Properties predicted by machine learning for real and hypothetical materials (not first-principles results)

We ran ML-r²SCAN+rVV10 on Cu8Sn6B2WI4O14 (P-1) and found that its formation energy is -1.25 eV per atom.

We ran ML-r2SCAN meta-GGA on Co2Rh3IrSi2 (Pn-3m) and found that its shear modulus is 95 GPa.

When Pd4Pt4Bi (I4/mmm) is calculated with ML-r2SCAN meta-GGA, the plasma frequency is 4.91 eV.

When Pt5AgP (P4/mmm) is calculated with ML-r2SCAN meta-GGA, the plasma frequency is 5.36 eV.

When W(110) on Sc2O3(110) (bixbyite structure) is calculated with ML-r²SCAN+rVV10 with HSE06 band edges, the electron barrier is 1.75 eV.

When a bromine self-interstitial in MgLi2Br4 (Cmmm, orthorhombic) is calculated with ML-r²SCAN with HSE06 band edges (remark: further charges may be stable), the transition level above valence band (+1/0) is 2.34 eV.

When the GaAs1−xSbx (x = 0.5625)/InAs1−xPx (x = 0.875) heterojunction on InP(110) is calculated with ML-HSE06 + SOC (remark: this method failed a lab check), the electron barrier from the first layer into the second is -0.25 eV.

When the β-(InxGa1−x)2O3 (x = 0.125)/β-AlGaO3 heterojunction on β-Al0.5Ga1.5O3(001) is calculated with an ML model of a dielectric-dependent hybrid + SOC (remark: this method failed a lab check), the electron barrier from the first layer into the second is 1.14 eV.

We ran ML-r2SCAN meta-GGA on PtMg3Ca (P21/m, monoclinic) and found that its plasma frequency is 4.67 eV.

We ran ML-r2SCAN meta-GGA on SnPdSe2 (Pmn21, orthorhombic) and found that its shear modulus is 25.9 GPa.

When Na4Cs2H2SeI6 (P2, monoclinic) is calculated with ML-r2SCAN meta-GGA, the electronic permittivity is 2.97.

When FeLiGeO4 (P1, triclinic) is calculated with ML-r²SCAN+U and HSE06, the static dielectric constant is 7.2.

We ran ML-r²SCAN+U on CrGeO4H (Pmc21, orthorhombic) (remark: without LO-TO splitting) and found that its highest zone-center phonon frequency is 3106 cm⁻¹.

We ran ML-r2SCAN meta-GGA on the (10-14) face of Sc2SBr2 (R-3m, rhombohedral) and found that its work function is 3.42 eV.

When the NiTe2/ML ZrS3 contact is calculated with ML-r²SCAN+rVV10, the unrelaxed work of separation is 0.30 J/m².

When InCd2Pt5Si7 (R3m, rhombohedral) is calculated with ML-r2SCAN meta-GGA, the shear modulus is 31.0 GPa.